According to ML-r2SCAN meta-GGA, molybdenum in cobalt at 800 K has a free energy of grain boundary segregation of -0.28 eV.
According to ML-r2SCAN meta-GGA, a neutral N vacancy (V(N)) in Zr₅Sn₂N₃ (R3̄m) (N-rich conditions) has a formation energy E_f of 3.58 eV.